formula; space group; system; method; remark; result
amorphous Hf24.7Nb3.3Sc3.3Zr2O66.7; -; -; ML-r2SCAN; a learned potential made the glass; static relative permittivity 20
I41/amd TiO2(101) on P-4m2 CdZnTe2(100) [zincblende (110)]; -; -; ML-r²SCAN+rVV10; this method failed a lab check; ideal work of separation 0.3 J/m²
CrCo2Al12; Pnnm, #58; -; ML-r2SCAN; -; predicted band gap 0.0 eV
Ba0.5Pb0.5Sn0.75Ti0.25O3/La0.5Y0.5Al0.5Lu0.5O3 heterojunction, coherently strained to (001)-oriented BiScO3; -; -; an ML model of a dielectric-dependent hybrid + SOC; this method failed a lab check; valence band offset E_v(first layer) − E_v(second layer) 0.0 eV
HgGa4P4Se; R3m, #160; Li replacing Hg (Li(Hg)); ML-HSE06; further charges may be stable; charge-state transition level (0/−) referenced to the VBM 0.0 eV
Ba23Sr8VO32; P4/mmm, #123; -; ML-r2SCAN; -; formation energy per atom -2.7 eV atom⁻¹
Y2Zn2O5; P-3m1, #164; -; ML-r2SCAN; -; isotope-pure κ_ph at T = 300 K, averaged over directions (BTE, r2SCAN) 7 W/mK
amorphous germanium-arsenic-tellurium-selenium (41 at.% Ge, 6 at.% As, 29 at.% Te and 24 at.% Se); -; -; ML-r²SCAN with HSE06's shift; "a learned potential made the glass; this method failed a lab check"; predicted Tauc optical gap 0.6 eV